Estimates, from a fitted model

For each compound: ML-estimated longitudinal sound velocity [km/s]; ML-estimated formation enthalpy per atom [eV/atom]; ML-estimated modulus of compression [GPa]
LuNi0.75SbCo0.25 = 4.43 -0.85 104
Li4O6SeSr = 5.9 -2.16 68
KRb2Sb2Zn = 2.74 -0.51 16.6
CCrGdH5O7 = 5.2 -1.82 57
Rb2In2Ag2TeSe6 = 2.71 -0.69 22.4
Cu9.2557Ag0.2863Pd0.442Sn3.016 = 4.33 -0.08 116
MgNi2Se3 = 4.40 -0.65 75
Cu2Hf3Ti2 = 4.26 -0.13 116
CaO3Sr0.04Ti0.96 = 8.8 -3.45 175
Tl0.4Ga0.6 = 2.47 0.01 43.8
ZrFeBi = 4.18 -0.33 102
Nd3Pt10 = 4.00 -0.81 172
TiH2O3 (space group P212121) = 6.4 -2.13 59
GaK6P11Zn12 = 4.66 -0.51 45.5
CuIn4MnS8 = 4.64 -0.75 71
MnPd0.04Ag0.96Sb = 3.55 -0.10 55
K2CaMg2AgSb3 = 3.70 -0.66 30.6
FeTaTi = 5.1 -0.21 192
CCa15CrGe9Ti2 = 5.2 -0.62 55
Ni3Si2Y = 6.3 -0.75 147
CoHo4Mg = 3.39 -0.20 54
CoTe0.531Se1.239 = 4.48 -0.35 85
hexagonal GaMnSi (space group P63/mmc) = 5.7 -0.26 103
Mg2Pd = 4.73 -0.51 67